ML estimates for known or invented materials (not calculations):

ML-r2SCAN+rVV10 predicts that AlTl2Ge2Te6Se in No. 4 (temp. 300 K) has a median mean free path (MFP) of heat-conducting phonons of 6.6 nm.
ML-r²SCAN predicts that ScIn3Ge2O10 in No. 62 (temp. 300 K) has a median mean free path (MFP) of heat-conducting phonons of 48 nm.
ML-r²SCAN gives SrCuP2O7 in No. 2 (temp. 300 K) a median mean free path (MFP) of heat-conducting phonons of 17.7 nm.
ML-r2SCAN+rVV10 gives Na(H2S)(SeH) in No. 12 (temp. 300 K) a median mean free path (MFP) of heat-conducting phonons of 7.1 nm.
ML-r²SCAN predicts that CaNdAlO4 in Cmcm (at 300 K) has a median mean free path (MFP) of heat-conducting phonons of 17.0 nm.
ML-r²SCAN gives RbBiO2 in No. 166 (temp. 300 K) a median mean free path (MFP) of heat-conducting phonons of 8.6 nm.
ML-r²SCAN predicts that K2Lu7UAs7O32 in No. 141 (temp. 300 K) has a median mean free path (MFP) of heat-conducting phonons of 23.6 nm.
ML-r²SCAN predicts that K2BaO2 in Immm (at 300 K) has a median mean free path (MFP) of heat-conducting phonons of 8.0 nm.